Approximate values from a learned model for known or invented materials

When Ca4Hg3Se16Zn9 (space group P2_1/m) is calculated with ML-DFT (r2SCAN), the formation energy is -1.0 eV per atom.
When Li5Cd2In2Bi5 (space group C2/m) is calculated with ML-r²SCAN+rVV10, the formation energy is -0.3 eV per atom.
We ran ML-r²SCAN with HSE06's shift on amorphous W33S41Te26 (remark: a learned potential made the glass; this method failed a lab check) and found that its estimated Tauc gap is 1.7 eV.
We ran ML-hybrid DFT (HSE06) on a (10-12) slab of InN6Ta3 (space group P-31m) (from the bulk band edges) and found that its ionization energy is 6.2 eV.
When a-HfO2 covered by crystalline Bi3MoN4 is calculated with ML-DFT (r2SCAN) (remark: a learned potential made the glass), the unrelaxed work of separation is 1.1 J/m².
We ran ML-r²SCAN+rVV10 on a (100) slab of F4HgMg (space group C2/c) and found that its ionization energy is 8.3 eV.
When AlAs4BiGaSb (space group P2_1/c) is calculated with ML-r²SCAN+rVV10, the mean linear thermal expansion at 300 K is 6 ppm/K.
We ran ML-DFT (r2SCAN) on Zn15PdTe15 (space group Pmm2) (at 300 K) and found that its isotopically pure lattice thermal conductivity is 8 W/(m K).
We ran ML-DFT (r2SCAN) on a-SiO2 covered by largely disordered TiBe (remark: a learned potential made the glass; this method failed a lab check) and found that its effective work function is 3.7 eV.
We ran ML-DFT (r2SCAN) on the (001) surface of WCoP (space group Pnma) and found that its work function is 4.5 eV.
When Mg28Zn4Fe7Ni (space group Pm) is calculated with ML-DFT (r2SCAN), the estimated band gap is 0.0 eV.
We ran ML-DFT (r2SCAN) on the (010) surface of Bi12HfO20 (space group P1) (from the bulk band edges) and found that its ionization energy is 5.3 eV.
We ran ML-r²SCAN+rVV10 on melt-quenched amorphous SiO2-MgO-GeO2 (molar ratio 61:35:4) (remark: a learned potential made the glass) and found that its Young's modulus is 82 GPa.
When CdSe/In0.125Al0.875As on Zn0.125Cd0.875Se(001) is calculated with ML-HSE06 + SOC (remark: this method failed a lab check), the hole barrier from the first layer into the second is -0.6 eV.
We ran ML-r²SCAN+rVV10 with HSE06 band edges on a Tm_In center in indium(III) arsenide (space group F-43m) (in the growth environment that most promotes this defect) (remark: further charges may be stable) and found that its formation energy with Fermi level in mid gap is 1.6 eV.
We ran ML-r²SCAN+rVV10 with HSE06 band edges on ZnSiAs2(101) on La2Sn2O7(100) and found that its valence offset (film less substrate) is 2.5 eV.
We ran ML-DFT (r2SCAN) on a (012) slab of CaGa3La2 (space group Fmmm) and found that its work function is 3.2 eV.
We ran ML-HSE06 + SOC on the junction between InAs1−xPx (x = 0.875) and GaAs (substrate: GaAs(001)) (remark: this method failed a lab check) and found that its hole barrier from the first layer into the second is -0.2 eV.
When amorphous Si31As17S52 is calculated with ML-r²SCAN+D3 (remark: a learned potential made the glass), the estimated gap without tail states is 2.5 eV.
We ran ML-r²SCAN+rVV10 with HSE06 band edges on I-4 Zr3Te(110) on P-4m2 AlGaAs2(100) [zincblende (110)] (remark: this method failed a lab check) and found that its electron barrier is 0.8 eV.
We ran ML-HSE06 + SOC on the junction between Al0.25Ga0.75As0.6875P0.3125 and GaAs1−xSbx (x = 0.1875) (substrate: InAs(001)) (remark: this method failed a lab check) and found that its hole barrier from the first layer into the second is -0.3 eV.
When Au2CsRb (space group Fm-3m) is calculated with ML-DFT (r2SCAN), the electronic permittivity by r2SCAN is 5.7.
When W(110) on a GaPO4(01−12) substrate is calculated with ML-r²SCAN+rVV10 with HSE06 band edges, the electron barrier is 2.5 eV.
When KH(100) deposited on TaS2(0001) is calculated with ML-r²SCAN+rVV10 (remark: this method failed a lab check), the work of separation is 0.5 J/m².